{"formula": "Ir", "sg": "Fm-3m", "case": "dilute Sc solute", "xc": "ML-r²SCAN", "solution energy relative to the elemental solute [eV]": -2.4}